ML estimates for materials that may not exist (not calculations)

formula & functional & remark & modulus of elasticity [GPa] \\
\hline
amorphous Sn46Zn38W16 oxide & ML-r²SCAN+rVV10 & a learned potential made the glass & 100 \\
Ga₁₆Ge₄₆Se₂₀S₁₈ glass (at.%) & ML-r²SCAN+rVV10 & a learned potential made the glass & 55 \\
La₀.₄₈Hf₀.₃₃Al₀.₁₉O₀.₇N₀.₆₄ glass & ML-r²SCAN+rVV10 & a learned potential made the glass & 100 \\
As₂₁Te₇₉ glass (at.%) & ML-r²SCAN+rVV10 & a learned potential made the glass & 18.8 \\
amorphous Sb42Ge4Se54 & ML-r²SCAN+rVV10 & a learned potential made the glass & 20.0 \\
C₄₄H₃₀N₁₁Si₁₅ glass (3.365 g/cm3) & ML-r²SCAN+rVV10 & a learned potential made the glass & 447 \\
B₂O₃–Ga₂O₃–WO₃–In₂O₃ glass (45.9 mol% B₂O₃, 27.9 mol% Ga₂O₃, 19.8 mol% WO₃, 6.3 mol% In₂O₃) & ML-r²SCAN+rVV10 & a learned potential made the glass & 51.5 \\
SnO₂–Ga₂O₃–ZnO glass (62.4 mol% SnO₂, 27.4 mol% Ga₂O₃, 10.2 mol% ZnO) & ML-r²SCAN+rVV10 & a learned potential made the glass & 128 \\
Al₂O₃–ZnO–CaO glass (48.1 mol% Al₂O₃, 44.4 mol% ZnO, 7.4 mol% CaO) & ML-r²SCAN+rVV10 & a learned potential made the glass & 123 \\
B₈₀N₂₀ glass (2.123 g/cm3) & ML-r²SCAN+rVV10 & a learned potential made the glass & 240 \\
W₆₀Si₁₂B₂₈ glass (at.%) & ML-r2SCAN meta-GGA & a learned potential made the glass; the modulus is about 15% above a fully relaxed glass's & 272 \\
Y₀.₆₅Si₀.₃₅O₀.₆₇N₀.₆₇ glass & ML-r²SCAN+rVV10 & a learned potential made the glass & 122 \\
HfO₂–La₂O₃–SiO₂ glass (52.9 mol% HfO₂, 17.6 mol% La₂O₃, 29.4 mol% SiO₂) & ML-r²SCAN+rVV10 & a learned potential made the glass & 100 \\
amorphous Ge11Te70S19 & ML-r²SCAN+rVV10 & a learned potential made the glass & 18.8 \\
SiO₂–B₂O₃–SrO glass (49.7 mol% SiO₂, 24.2 mol% B₂O₃, 26.1 mol% SrO) & ML-r²SCAN+rVV10 & a learned potential made the glass & 50.5 \\
WO₃–Ga₂O₃–SiO₂–ZnO glass (38.6 mol% WO₃, 17 mol% Ga₂O₃, 30.4 mol% SiO₂, 14 mol% ZnO) & ML-r²SCAN+rVV10 & a learned potential made the glass & 48.4 \\
amorphous As24Ge25Te30S21 & ML-r²SCAN+rVV10 & a learned potential made the glass & 23.0 \\
glassy Fe₅₃Ta₂₅Pb₂₂ (at.%) & ML-r2SCAN meta-GGA & a learned potential made the glass; the modulus is about 15% above a fully relaxed glass's & 83 \\
amorphous Si19Ge21Ag7Se53 & ML-r²SCAN+rVV10 & a learned potential made the glass & 27.0 \\
amorphous Sc76Sr24 oxide & ML-r²SCAN+rVV10 & a learned potential made the glass & 106 \\
W₂₁Si₂₈Te₅₁ glass (at.%) & ML-r²SCAN+rVV10 & a learned potential made the glass & 35.0 \\
glassy Fe₇₆Ta₁₄Cr₁₀ (at.%) & ML-r2SCAN meta-GGA & a learned potential made the glass; the modulus is about 15% above a fully relaxed glass's & 143 \\
amorphous Zr51Ti40Hf9 oxide & ML-r²SCAN+rVV10 & a learned potential made the glass & 135 \\
Si₁₄Te₂₉S₅₇ glass (at.%) & ML-r²SCAN+rVV10 & a learned potential made the glass & 14.7 \\
Zr₀.₆₃Ge₀.₁₃Hf₀.₁₃Si₀.₁₁O₀.₉N₀.₇₃ glass & ML-r²SCAN+rVV10 & a learned potential made the glass & 143 \\
Y₂O₃–SrO glass (58.7 mol% Y₂O₃, 41.3 mol% SrO) & ML-r²SCAN+rVV10 & a learned potential made the glass & 88 \\
amorphous As9Ge9S70Te12 & ML-r²SCAN+rVV10 & a learned potential made the glass & 13.1 \\
glassy Ni₄₃Co₂₄C₃₃ (at.%) & ML-r2SCAN meta-GGA & a learned potential made the glass; the modulus is about 15% above a fully relaxed glass's & 148 \\
In₂O₃–ZnO–HfO₂ glass (34.2 mol% In₂O₃, 47 mol% ZnO, 18.8 mol% HfO₂) & ML-r²SCAN+rVV10 & a learned potential made the glass & 108 \\
amorphous Nb44Co27Hf22Zr7 oxide & ML-r²SCAN+rVV10 & a learned potential made the glass & 96 \\
B₂O₃–TiO₂–Al₂O₃ glass (27 mol% B₂O₃, 54 mol% TiO₂, 19 mol% Al₂O₃) & ML-r²SCAN+rVV10 & a learned potential made the glass & 92 \\
Si₁₆Te₈Se₇₆ glass (at.%) & ML-r²SCAN+rVV10 & a learned potential made the glass & 12.4 \\